| Crystal | Method | Remark | Band offset CBM(second layer) − CBM(first layer) [eV] |
|---|---|---|---|
| Ge₀.₂₅Si₀.₇₅/Ge₀.₁₂₅Si₀.₈₇₅ interface, (001) orientation, at the in-plane lattice constant of Ge | ML-HSE06 + SOC | this method failed a lab check | -0.1 |